# Neural-network predictions for known or invented materials (not first-principles results)

glassy cobalt-titanium-iron-niobium (63 at.% Co, 17 at.% Ti, 16 at.% Fe and 4 at.% Nb)
functional: ML-DFT (r2SCAN)
remark: a learned potential made the glass; the modulus is about 15% above a fully relaxed glass's
E: 149 GPa

rhombohedral Ca2PI(0001)/trigonal SrMg2Bi2(10-11) heterojunction
functional: ML-r2SCAN+rVV10 with HSE06 band edges
valence-band offset (Ca2PI minus SrMg2Bi2): -2.18 eV

Sr2Sc3RuIO10 (Pma2)
functional: ML-G0W0 with spin-orbit coupling
predicted bandgap energy: 2.26 eV

Zr6CN (P-31c)
functional: ML-DFT (r2SCAN)
resistivity ρ at 300 K: 196 μΩ·cm

MoNi4/silicon(111) metal-semiconductor junction, with segregated Al
functional: ML-r2SCAN with HSE06 band edges
remark: this method failed a lab check
Schottky barrier to the conduction band: 0.58 eV

Rb4CuSi2O7 (P-1)
functional: ML-r2SCAN+U and HSE06
static relative permittivity: 6.41

NaBCF6 (P21/c)
functional: ML-DFT (r2SCAN)
B_0: 14.3 GPa

TiFeNi9Pt (P3)
functional: ML-DFT (r2SCAN)
ΔE_f: -0.19 eV atom⁻¹

SrCaPt2Sn4 (Amm2)
functional: ML-r2SCAN+rVV10
B_0: 71 GPa

Ca6Bi2AsN (P3m1), point defect V_As
functional: ML-r2SCAN+rVV10 with HSE06 band edges
remark: further charges may be stable
ε(0/+) − E_v: 1.20 eV

Cu4Cd2N2Te3 (P-3m1)
functional: ML-r2SCAN+rVV10
modulus of rigidity (G): 17.8 GPa

orthorhombic platinum silicide (011)/cubic gallium arsenide (100), coincidence cell 2
functional: ML-r2SCAN+rVV10
remark: this method failed a lab check
work of separation W_sep: 1.71 J/m^2

La5Ge4 (120) (Fmm2)
functional: ML-DFT (r2SCAN)
electron work function: 2.89 eV

NbZr2Pd (P4/mmm), (111) surface
functional: ML-RPBE
RPBE ΔE_ads(*H): -0.93 eV

Al3SiCN3 (Pm)
functional: ML-r2SCANh
predicted bandgap energy: 5.00 eV

C3H3O3F4 (33-1) (C2/c)
functional: ML-r2SCAN+rVV10
specific surface energy: 0.15 J/m^2